Approximate values from a learned model (not first-principles results)

## orthorhombic Al11Ga3TiY3 [Immm]
ML-r2SCAN meta-GGA results
spectral width of the hyperbolic regime: 0.000 eV

## rhombohedral Cr3La4O12Sm [R32]
ML-r²SCAN+U and HSE06 results
optical polarizability: 34.2 Å³ per formula unit

## tetragonal CuHg2InS4 [I-4]
ML-r2SCAN meta-GGA results
highest thickness coupling coefficient k_t²: 1.47 %

## YCa3Ni [Pmn21]
ML-r²SCAN+rVV10 results
volume-normalised absorption cross-section of a small spherical particle in water over 400–700 nm: 39.3 μm²/μm³